formula  space group  theory  remark  result
C26H46Si2  P-1, triclinic  ML-r2SCAN+rVV10  -  electron effective mass m* 5.1 m₀
single-layer MoSSe (Se side down)/MoSi2(110) interface  -  ML-r2SCAN+rVV10  -  energy per unit area to separate the interface into unrelaxed slabs 0.77 J/m^2
Mg2Be2Te3Se  P1, triclinic  ML-r2SCAN+rVV10  -  shear modulus G 24.6 GPa
half-Heusler ThNiSn  -  ML-r²SCAN  -  electron effective mass m* 0.41 m₀
single-layer SnS2/Re(0001) interface  -  ML-r2SCAN+rVV10  -  energy per unit area to separate the interface into unrelaxed slabs 6.51 J/m^2
YB2/α-Ga2O3(0001) interface  -  ML-r²SCAN  -  specific interfacial energy -3.75 J/m^2
C6H16Cl2GeAs2  C2/c  ML-r2SCAN+rVV10  -  shear modulus G 5.3 GPa
crystalline HfVN2 on ZrO2, interfacial oxygen 4.5 nm⁻²  -  ML-r²SCAN  a learned potential made the glass; this method failed a lab check  effective work function 4.34 eV
O10H6N2S2  C2/c  ML-r2SCAN+rVV10  -  electron effective mass m* 5.3 m₀
AgTe2S4  C2/m, monoclinic  ML-r2SCAN+rVV10  -  shear modulus G 11.6 GPa
amorphous Mg48Al42Si10 oxide  -  ML-HSE06  a learned potential made the glass  predicted band gap (tail states included) 4.86 eV
glassy Al2O3–HfO2–SrO–Nb2O5 (25.7 mol% Al2O3, 35.5 mol% HfO2, 32.9 mol% SrO, 5.9 mol% Nb2O5)  -  ML-r2SCAN+rVV10  a learned potential made the glass  energy of formation -3.39 eV atom⁻¹